Estimates for ideal, clean interfaces

Calculations on Ti (0001) on a TaN-terminated ε-TaN-type TaN (11$\bar{2}$1) substrate with ML-r2SCAN+rVV10 (remark: this method has passed no lab check, and failed one on pairs that react) yield a work of separation of 4.3 J/m².

Calculations on R-3m B13C2(01-12) on F-43m SiGe(110) with ML-r2SCAN+rVV10 (remark: this method failed a lab check: work of separation) yield a work of separation of 3 J/m².

Calculations on a TiC (100) [Fm$\bar{3}$m]/TaSb$_2$ (001) [C2/m] stack with ML-r2SCAN+rVV10 yield a work of separation of 2.5 J/m².

Calculations on Fd-3m LaMg2(100) on Cmce KO(110) with ML-r2SCAN+rVV10 (remark: this method failed a lab check: work of separation) yield a work of separation of 1.5 J/m².

Calculations on a PtGe$_2$ (101) [Pnnm]/YPo (100) [Fm$\bar{3}$m] stack with ML-r2SCAN+rVV10 yield a work of separation of 1.9 J/m².

Calculations on La (001) on a NaF (110) substrate with ML-r2SCAN+rVV10 (remark: this method failed a lab check: a work of adhesion's change between two substrates) yield a work of separation of 0.7 J/m².

Calculations on P63/mmc VP(10-10) on P42/mnm TiO2(110) with ML-r2SCAN+rVV10 (remark: this method failed a lab check: work of separation) yield a work of separation of 0.7 J/m².

Calculations on a Li (110) [Im$\bar{3}$m]/Ti$_5$Si$_4$ (001) [P4$_1$2$_1$2] stack with ML-r2SCAN+rVV10 yield a work of separation of 2 J/m².